Machine-learning estimates, not calculations

ML-predicted HSE06 run on 4H-SiC, complex of a H interstitial and a vanadium interstitial (remark: shallow levels aren't counted) finished: (0/−) thermodynamic transition level above the valence band edge = 3.02 eV
surrogate HSE06 run on A-type La2O3, Mg on La's site next to interstitial O (remark: shallow levels aren't counted) finished: -1/-3 ionization level above the VBM = 2.32 eV
ML-predicted HSE06 run on anatase TiO2, C substituting for Ti directly beside Ca occupying one Ti site (remark: shallow levels aren't counted) finished: 0/-2 charge-state transition energy above the VBM = 1.52 eV
ML-estimated HSE06 run on Si2N2O (Cmc21), Cl on N's site next to interstitial Li (remark: shallow levels aren't counted) finished: transition level above valence band (-1/-3) = 6.56 eV